Within ML-r²SCAN, Na4TlIn3O8 (space group R-3m) is found to have an effective mass of electrons of 0.32 m₀.
Within ML-r²SCAN, RhNaHg2H6 (space group P-3m1, no. 164) is found to have an effective mass of electrons of 0.37 m₀.
Li3Bi3UTe8 (space group R-3m) was studied in ML-r2SCAN+rVV10, where its effective mass of electrons equals 5.6 m₀.
Within ML-r2SCAN+rVV10, Sr2GeTe2Se2 (space group Ama2, no. 40) is found to have an effective mass of electrons of 0.39 m₀.
Within ML-r2SCAN, without spin-orbit coupling, over all directions, Zn2Ga4Si3Sn2N12 (space group Pca21, no. 29) is found to have an effective mass of electrons of 0.276 m₀.
CrAuCuO5 (space group P-1, no. 2) was studied in ML-r2SCAN+U, where its effective mass of electrons equals 2.8 m₀.
Within ML-r²SCAN, SrGe2B2CO9 (space group Pnma, no. 62) is found to have an effective mass of electrons of 1.33 m₀.
Within ML-r2SCAN+rVV10, C3H7NO2 (space group P212121, no. 19) is found to have an effective mass of electrons of 4.7 m₀.
Within ML-r²SCAN, Sc2BiCaO6 (space group R3, no. 146) is found to have an effective mass of electrons of 4.0 m₀.
Sr2YMnO5 (space group P4/nmm) was studied in ML-r2SCAN+U, where its effective mass of electrons equals 1.03 m₀.
YOCl (space group Fm-3c) was studied in ML-r²SCAN, where its effective mass of electrons equals 0.85 m₀.
Within ML-r²SCAN, Zr4Ca23BaO32 (space group Cmmm, no. 65) is found to have an effective mass of electrons of 0.93 m₀.